# Properties predicted by machine learning for real and hypothetical materials

ML-DFT-r2SCAN run on (103) Pd2ZnB2 surface (space group No. 139) finished: ΔE_NH3* (r2SCAN) = -1.09 eV
an ML model of the study of adsorption in HSE06 (starting from r²SCAN+rVV10's structures) run on (110) Cd3BeS4 surface (space group No. 121) finished: CO adsorption energy (HSE06) = -0.42 eV
ML-DFT-r2SCAN run on (111) HfZr2P surface (space group No. 63) finished: ΔE_CH3* (r2SCAN) = -0.59 eV
ML-RPBE run on (001) PdNi2Al5 surface (space group No. 139) finished: E_ad of Cl using RPBE = -1.36 eV
an ML model of the study of adsorption in HSE06 (starting from r²SCAN's structures) run on Ti3Nb2 (space group I4/mmm), (110) surface finished: E_ad of N using HSE06 = -3.18 eV
ML-RPBE run on Be15FeO16 (space group Cm), (10-1) surface finished: E_ad of O using RPBE = 0.80 eV
ML-RPBE run on (010) PaGeTe18Pt3 surface (space group No. 63) finished: E_ad of O using RPBE = 1.56 eV
an ML model of the study of adsorption in HSE06+D4 (starting from r²SCAN's structures) run on (010) YB3TeO9 surface (space group No. 53) finished: HSE06-D4 E_ad of H = 0.18 eV
ML-RPBE run on (105) PdCu2Au surface (space group No. 139) finished: E_ad of H using RPBE = -0.13 eV
ML-RPBE run on (11-21) Th2MgIn2Cu3 surface (space group No. 150) finished: E_ad of Cl using RPBE = -2.33 eV
ML-RPBE run on tantalum disulfide (TaS2) (space group No. 136), (100) surface finished: E_ad of O using RPBE = 0.09 eV
an ML model of the study of adsorption in HSE06 (starting from r²SCAN's structures) run on (010) BaPtGe surface (space group No. 12) finished: CO adsorption energy (HSE06) = -1.20 eV